Crystal	Symmetry	System	Theory	Remark	Result
Fm-3m CaF2(110) on I-42d CuInSe2(110)	-	-	ML-r2SCAN+rVV10 with HSE06 band edges	-	VBO (CaF2 − CuInSe2) -5.1 eV
ordered Ga0.125Al0.875N	Cm, no. 8	point defect Sm_Ga	ML-r2SCAN with HSE06 band edges	further charges may be stable; 4f levels left out	(1+/0) donor level above the valence band 0.6 eV